| Formula | Symmetry | Method | Remark | Result |
|---|---|---|---|---|
| amorphous As9Te91 | - | ML-r²SCAN+rVV10 | a learned potential made the glass | Young's modulus 19 GPa |
| CuS2O5 | P-1, #2 | ML-r²SCAN+rVV10 | - | hole mass 5 m_e |
| amorphous P33Sn31Co21Ga15 oxide | - | ML-r²SCAN+rVV10 | a learned potential made the glass | Young's modulus 79 GPa |
| Ta(110) deposited on SnO2(101) (rutile structure) | - | ML-r²SCAN+rVV10 with HSE06 band edges | - | electron barrier -0.3 eV |